A fitted model's guesses for possibly hypothetical materials (not first-principles results)

Pnma MoGe2(001) on Pa-3 SrN2O6(100) by ML-r²SCAN+rVV10 with HSE06 band edges (remark: this method failed a lab check) => electron barrier 1.0 eV
P4/mmm TaRu(101) on P-3m1 La2O3(0001) by ML-r²SCAN+rVV10 with HSE06 band edges (remark: this method failed a lab check) => electron barrier 1.3 eV
Fm-3m Ag(100) on P-3m1 SrZn2As2(0001) by ML-r²SCAN+rVV10 with HSE06 band edges (remark: this method failed a lab check) => electron barrier 0.7 eV
Mn$_{3}$Ga (112)/AlGaN$_{2}$ (010) [wurtzite (10-10)] by ML-r²SCAN+rVV10 with HSE06 band edges (remark: this method failed a lab check) => electron barrier 2.0 eV
Sb$_{2}$Te (0001)/indium phosphide (100) by ML-r²SCAN+rVV10 with HSE06 band edges (remark: this method failed a lab check) => electron barrier 0.7 eV
P63/mmc Ti2AlN(10-10) on I41/amd TaBO4(110) by ML-r²SCAN+rVV10 with HSE06 band edges (remark: this method failed a lab check) => electron barrier 0.7 eV
molybdenum (110)/copper cadmium germanium selenide (001) by ML-r²SCAN+rVV10 with HSE06 band edges (remark: this method failed a lab check) => electron barrier 0.4 eV
P4/mmm MnPt(001) on I-42d CuBSe2(101) by ML-r²SCAN+rVV10 with HSE06 band edges (remark: this method failed a lab check) => electron barrier 1.6 eV
ditungsten carbide (010)/platinum diarsenide (100) by ML-r²SCAN+rVV10 with HSE06 band edges (remark: this method failed a lab check) => electron barrier 0.3 eV
lead (110)/tellurium (10$\bar{1}$0) by ML-r²SCAN+rVV10 with HSE06 band edges (remark: this method failed a lab check) => electron barrier 0.2 eV
TiAlN$_{2}$ (001) [rock salt (100)]/calcium zirconate (010) by ML-r²SCAN+rVV10 with HSE06 band edges (remark: this method failed a lab check) => electron barrier 0.8 eV
titanium trialuminide (112)/tungsten disulfide (0001) by ML-r²SCAN+rVV10 with HSE06 band edges (remark: this method failed a lab check) => electron barrier 0.5 eV
P21/m Nb2Se3(10-1) on P-3m1 CaMg2N2(0001) by ML-r²SCAN+rVV10 with HSE06 band edges (remark: this method failed a lab check) => electron barrier 2.9 eV
vanadium aluminum carbide (0001)/rhombohedral germanium telluride (11$\bar{2}$0) by ML-r²SCAN+rVV10 with HSE06 band edges (remark: this method failed a lab check) => electron barrier 0.4 eV
molybdenum (111)/ruthenium diarsenide (101) by ML-r²SCAN+rVV10 with HSE06 band edges (remark: this method failed a lab check) => electron barrier 0.4 eV
niobium arsenide (103)/xenon (111) by ML-r²SCAN+rVV10 with HSE06 band edges (remark: this method failed a lab check) => electron barrier 3.6 eV
titanium disilicide (021) (Cmcm)/neodymium(III) sulfide (101) by ML-r²SCAN+rVV10 with HSE06 band edges (remark: this method failed a lab check; 4f levels left out) => electron barrier 0.0 eV
ZrW$_{2}$ (111)/magnesium boron nitride (10$\bar{1}$0) by ML-r²SCAN+rVV10 with HSE06 band edges (remark: this method failed a lab check) => electron barrier 0.6 eV
tetragonal molybdenum dioxide (100)/hexagonal boron nitride (0001) by ML-r²SCAN+rVV10 with HSE06 band edges (remark: this method failed a lab check) => electron barrier 4.5 eV
hexagonal niobium nitride (10$\bar{1}$0)/manganese telluride (11$\bar{2}$0) by ML-r²SCAN+rVV10 with HSE06 band edges (remark: this method failed a lab check) => electron barrier 1.1 eV
hexagonal lanthanum (0001)/zinc metasilicate (100) by ML-r²SCAN+rVV10 with HSE06 band edges (remark: this method failed a lab check) => electron barrier 0.7 eV
Nb$_{3}$Si$_{2}$ (111)/barium peroxide (001) by ML-r²SCAN+rVV10 with HSE06 band edges (remark: this method failed a lab check) => electron barrier 2.4 eV
copper (111)/magnesium silicide (111) by ML-r²SCAN+rVV10 with HSE06 band edges (remark: this method failed a lab check) => electron barrier -0.1 eV
P63/mmc Ti(0001) on R-3m RbNdSe2(10-14), fit 2 by ML-r²SCAN+rVV10 with HSE06 band edges (remark: this method failed a lab check; 4f levels left out) => electron barrier 0.2 eV